Surrogate-model predictions

## SrCaGe(001) [Pnma]/FeP2(010) [Pnnm] interface
ML-r2SCAN+rVV10 results
work of separation: 1.55 J/m²

## NiAl(110) on Ta2O5(100) (B-type pentoxide structure)
ML-r2SCAN+rVV10 results
remark: this method failed a lab check: a work of adhesion's change between two substrates
work of separation: 0.84 J/m²